Estimates for ideal, clean interfaces

{"compound": "Pnnm CuSe2(001) on Fd-3m LiGa(111)", "method": "surrogate r2SCAN+rVV10", "W_sep [J m-2]": 2.28}
{"compound": "Fm-3m KI(100) on P-43m Cu3VSe4(100)", "method": "surrogate r2SCAN+rVV10", "W_sep [J m-2]": 0.5}
{"compound": "R-3m PtCoO2 (01-12) on Cmcm CaSO4 (100)", "method": "surrogate r2SCAN+rVV10", "remark": "this method failed a lab check: work of separation", "W_sep [J m-2]": 0.88}
{"compound": "P6/mmm NbB2 (10-11) on Fm-3m SnF3 (110)", "method": "surrogate r2SCAN+rVV10", "remark": "this method failed a lab check: work of separation", "W_sep [J m-2]": 1.2}
{"compound": "Fd-3m Ge(100) on I-42d CuInSe2(101)", "method": "surrogate r2SCAN+rVV10", "W_sep [J m-2]": 1.06}
{"compound": "Fm-3m Au(100) on P42/mnm ZnF2(100)", "method": "surrogate r2SCAN+rVV10", "remark": "this method failed a lab check: work of separation", "W_sep [J m-2]": 0.44}
{"compound": "P4/mmm FePt (001) on I4/mcm CoSn2 (100)", "method": "surrogate r2SCAN+rVV10", "W_sep [J m-2]": 3.01}
{"compound": "Co(0001) on Bi2O3(010) (bismite structure)", "method": "surrogate r2SCAN+rVV10", "remark": "this method failed a lab check: a work of adhesion's change between two substrates", "W_sep [J m-2]": 1.15}
{"compound": "Pa-3 PdSb2 (100) on I4/m Ti4O5 (001)", "method": "surrogate r2SCAN+rVV10", "W_sep [J m-2]": 1.4}
{"compound": "P63mc ZnO (10-10) on Immm K2PtS2 (011)", "method": "surrogate r2SCAN+rVV10", "W_sep [J m-2]": 0.73}
{"compound": "Fm-3m ScSe (100) on P4/mmm FeNi (101)", "method": "surrogate r2SCAN+rVV10", "W_sep [J m-2]": 1.91}
{"compound": "Im-3m Ta (100) on P63mc CdSe (11-20)", "method": "surrogate r2SCAN+rVV10", "remark": "this method failed a lab check: work of separation", "W_sep [J m-2]": 2.31}